Estimates from a network trained on simulations for possibly hypothetical materials (not first-principles results).

Formula, Space group, Theory, Estimated gap slope with log volume [eV]
ZrReS₄N₃H₆, "P1̄, #2", ML-r2SCAN+rVV10, 1.38